Approximate values from a learned model for known or invented materials (not calculations)

ML-DD-RSH-CAM gives selenium on the zinc site in Ca2ZnSe3 (Imm2) (remark: further charges may be stable) a (0/−) CTL above the VBM of 2.19 eV.
ML-r²SCAN+rVV10 gives K2ZnIn3SbSe4 (P6_3/mmc) a modulus of rigidity of 17.9 GPa.
ML-r²SCAN with HSE06 band edges predicts that a TiSe contact on N-terminated diamond (001) (remark: this method failed a lab check) has a Schottky barrier Φ_n of 3.35 eV.
ML-HSE06 + spin-orbit coupling predicts that the Al0.375Ga0.625As0.8125P0.1875/AlSb0.8125As0.1875 heterojunction, coherently strained to (110)-oriented Ge (remark: this method failed a lab check) has a VBO (Al0.375Ga0.625As0.8125P0.1875 − AlAs0.1875Sb0.8125) of -0.89 eV.